# Neural-network predictions for known or invented materials (not calculations)

Within ML-HSE06, F1 In1 O5 Se2 (No. 20) is found to have an estimated minimum vertical gap between the valence and conduction bands of 5.08 eV.
Within ML-r2SCAN, In1 Nd1 Rh1 (No. 189) is found to have a product of bulk resistivity and mean free path (ρ0λ) along the optimal axis of 12.8 ×10⁻¹⁶ Ω m².
Within ML-r2SCAN, YRh2P2 (I4/mmm) is found to have a bulk modulus B of 177 GPa.
a-B41C5N52H2 (at.%, 2.951 g/cc) was studied in ML-r2SCAN with HSE06's shift (remark: a learned potential made the glass; this method failed a lab check), where its index of refraction at 633 nm equals 2.134.
Ga1 N2 Y3 (No. 194) was studied in ML-r2SCAN, where its real relative permittivity (n² − k²) at 633 nm equals -1.1.
Ca2 O8 Sn3 (No. 12) was studied in ML-r2SCAN, where its electron polaron binding energy Ep equals 109 meV.
The (010) surface plane of ruthenium diarsenide (RuAs2) (No. 14) (from the bulk band edges) was studied in ML-HSE06, where its electron affinity (EA) equals 4.81 eV.
Within ML-r2SCAN, NiFeZn6 (Fmmm) is found to have an interband part of Im ε(ω) at a photon energy of 0.75 eV of 47.6.
Within ML-r2SCAN, YSc2HfP4 (P2/m) is found to have an elastic anisotropy index Aᵁ of 0.40.
Na3PaO4 (Cmmm) was studied in ML-r2SCAN, where its energy offset between the first and second valence bands equals 0.351 eV.
Au1 Cu1 Ga2 O4 (No. 187) (at 300 K) was studied in ML-r2SCAN, where its lattice component of thermal conductivity (κl) equals 19.9 W/mK.
Within ML-r2SCAN+rVV10, Cl6 Cs1 Mo1 (No. 163) is found to have a VB1–VB2 splitting in the spin channel of the VBM of 0.006 eV.
Au1 Nb2 Th2 (No. 139) was studied in ML-r2SCAN, where its colour parameter L* equals 83.8.
Within ML-r2SCAN, Zr2Pd3 (I4/mmm) is found to have a vibrational Helmholtz free energy at 1000 K of -449 meV/atom.
CdRhS2 (R-3m) was studied in ML-r2SCAN, where its elastic anisotropy index Aᵁ equals 1.04.
Within ML-r2SCAN+rVV10 shifted to the HSE06 gap, RbAgHfSe3 (Cmcm) is found to have an estimated blueshift of the absorption onset from the bandgap of 0.120 eV.